# Machine-learning estimates (not simulated directly)

formula; symmetry; system; functional; remark; result
NaCuAl2S4; Pmn2_1; neutral vacant sulfur site, S-rich conditions; ML-DFT-r2SCAN; -; formation energy 3.6 eV
K2Li2PdO4; C2/m; -; ML-DFT-HSE06; -; high-frequency relative permittivity 4.0
Co(0001) on TaC(110) (rock salt structure); -; -; ML-r2SCAN+rVV10; this method failed a lab check; ideal work of separation 4.5 J/m2
cubic C(111) on top of SeO2(100); -; -; ML-r2SCAN+rVV10; this method failed a lab check; ideal work of separation 2.3 J/m2
amorphous Al13Se60Te27; -; -; ML-r2SCAN+D3; a learned potential made the glass; formation energy -0.2 eV atom⁻¹
RbU2O6; Imma; -; ML-r2SCAN+U; -; hole eff. mass 30 m_e
In5GaS6; P2_1/m; -; ML-r2SCAN+rVV10, quasi-harmonic to first order; -; direction-averaged linear expansion coefficient αL(300 K) computed with the r2SCAN functional 14 ×10⁻⁶ K⁻¹
C15H14O7; P2_1; -; ML-DFT-HSE06; -; static dielectric constant κ 3.9